Estimates for ideal, clean interfaces

Formula	Theory	Remark	Ideal work of separation (W_sep) [J m⁻²]
Ga (010) deposited on OsO2 (110)	estimated r2SCAN+rVV10	this method has passed no lab check, and failed one on pairs that react	2.39